Crystal & Method & Remark & Work of separation W_sep without relaxation [J/m^2] \\
\hline
a-ZrO2 with a TaV metal gate & ML-r2SCAN & a learned potential made the glass & 3.86 \\
crystalline MoNb on amorphous HfO2 with 4.5 O/nm² between them & ML-r2SCAN & a learned potential made the glass & 2.86 \\
a-SiO2 with an AlAu metal gate & ML-r2SCAN & a learned potential made the glass & 0.65 \\
a-ZrO2 with a largely disordered Zr3Mg metal gate & ML-r2SCAN & a learned potential made the glass & 4.06 \\
a-Al2O3 with an Y3Nb metal gate & ML-r2SCAN & a learned potential made the glass & 3.91 \\
a-HfO2 with a Be3Pt metal gate & ML-r2SCAN & a learned potential made the glass & 3.46 \\
largely disordered Ag on amorphous SiO2 & ML-r2SCAN & a learned potential made the glass & 0.20 \\
crystalline CdTiN2 on amorphous ZrO2 & ML-r2SCAN & a learned potential made the glass & 2.25 \\
a-Al2O3 with a Sb3Si metal gate & ML-r2SCAN & a learned potential made the glass & 0.33 \\
a-HfO2 with a Zn3Ta metal gate, with 7 O/nm² at the interface & ML-r2SCAN & a learned potential made the glass & 3.04 \\
Tc3Nb on amorphous Al2O3 & ML-r2SCAN & a learned potential made the glass & 2.36 \\
HfPt on amorphous Al2O3 & ML-r2SCAN & a learned potential made the glass & 3.02 \\
a-HfO2 with a CrRu metal gate & ML-r2SCAN & a learned potential made the glass & 2.57 \\
a-HfO2 with a LaRu metal gate & ML-r2SCAN & a learned potential made the glass & 2.64 \\
a-SiO2 with a RuW metal gate & ML-r2SCAN & a learned potential made the glass & 1.20 \\
a-ZrO2 with a Bi3Ni metal gate & ML-r2SCAN & a learned potential made the glass & 0.14 \\
a-SiO2 with a CdMo metal gate & ML-r2SCAN & a learned potential made the glass & 0.22 \\
a-Al2O3 with a Ta3Os metal gate, with 7 O/nm² at the interface & ML-r2SCAN & a learned potential made the glass & 2.22 \\
a-SiO2 with a crystalline WAlC2 metal gate & ML-r2SCAN & a learned potential made the glass & 0.99 \\
a-HfO2 with a Pd3Ta metal gate & ML-r2SCAN & a learned potential made the glass & 1.64 \\
crystalline NbZrN2 on amorphous Al2O3 & ML-r2SCAN & a learned potential made the glass & 1.16 \\
NiRu on amorphous HfSiO4 & ML-r2SCAN & a learned potential made the glass & 1.04 \\
MnTa on amorphous ZrO2 & ML-r2SCAN & a learned potential made the glass & 3.52 \\
a-ZrO2 with a PtTl metal gate & ML-r2SCAN & a learned potential made the glass & 0.34 \\